Machine-learning estimates, not calculations

[ML-estimated HSE06] monoclinic HfO2 (P21/c), 1NN complex of an empty Hf lattice site with one B atom in place of a host Hf atom (remark: shallow levels aren't counted): 0/-1 thermodynamic level (from VBM) = 1.29 eV
[estimated HSE06] w-AlN, one Be atom in place of a host Al atom next to Ta occupying one Al site (remark: shallow levels aren't counted): transition level above valence band (+1/0) = 4.08 eV
[surrogate HSE06] 2H-MoS2 (P63/mmc), F on S's site next to Si on S's site (remark: shallow levels aren't counted): transition level above valence band (0/-1) = 0.61 eV
[surrogate HSE06] wurtzite GaN, one Cu atom in an interstitial position immediately neighbouring substitutional Sc on the Ga site (remark: shallow levels aren't counted): +2/+1 charge-state transition energy above the VBM = 0.62 eV
[estimated HSE06] quartz-type GeO2, P on Ge's site next to interstitial Be (remark: shallow levels aren't counted): E(+3/+1) − E_VBM = 3.11 eV
[ML-HSE06] HfZrO4 (Pc), Mg_Hf substitutional defect and the S-on-O substitution on neighbouring sites, an ordered alloy (remark: shallow levels aren't counted): thermodynamic +4/+2 level above the valence band = 1.51 eV
[ML-estimated HSE06] α-Al2O3 (R-3c), nearest-neighbour configuration of one Y atom in place of a host Al atom and one Lu atom in place of a host Al atom (remark: shallow levels aren't counted): position of the -1/-2 level above the VBM = 8.03 eV
[ML-HSE06] β-Si3N4, phosphorus atom occupying a silicon site next to selenium on the nitrogen site (remark: shallow levels aren't counted): position of the -2/-4 level above the VBM = 5.59 eV
[ML-predicted HSE06] silicon, Mn on Si's site next to O on Si's site (remark: shallow levels aren't counted): ε(0/-1) referenced to the valence band edge = 0.98 eV
[ML-HSE06] fluorite CaF2, nearest-neighbour pair of Mo occupying one Ca site and one Na atom in an interstitial position (remark: shallow levels aren't counted): transition level above valence band (-1/-2) = 8.79 eV
[ML-estimated HSE06] MgO (Fm-3m), Ti at a Mg site beside Se substituting for O (remark: shallow levels aren't counted): thermodynamic charge transition level (+2/+1) from the valence band = 3.17 eV
[estimated HSE06] low quartz (silica), vanadium interstitial adjacent to Cd substituting for Si (remark: shallow levels aren't counted): double donor level (1+/2+) above E_v = 0.35 eV
[ML-predicted HSE06] 4H-carborundum (#186), Cl interstitial adjacent to a vanadium interstitial (remark: shallow levels aren't counted): transition level above valence band (+3/+2) = 0.56 eV
[ML-estimated HSE06] monoclinic ZrO2 (P21/c), complex of the Al_Zr substitutional defect and one Re atom in place of a host Zr atom at nearest-neighbour separation (remark: shallow levels aren't counted): E(+2/+1) − E_VBM = 2.43 eV
[ML-predicted HSE06] cubic diamond (C), carbon atom at an interstitial site beside antimony substituting for carbon (remark: shallow levels aren't counted): E(+2/+1) − E_VBM = 0.09 eV
[surrogate HSE06] hafnon, HfSiO4, complex of substitutional lutetium on the hafnium sublattice and a niobium atom occupying a silicon site (remark: shallow levels aren't counted): transition level above valence band (+1/0) = 0.04 eV